Estimates, from a fitted model

At room temperature the ML-estimated enthalpy of formation from the elements of KGa2 is approximately -0.15 eV atom⁻¹.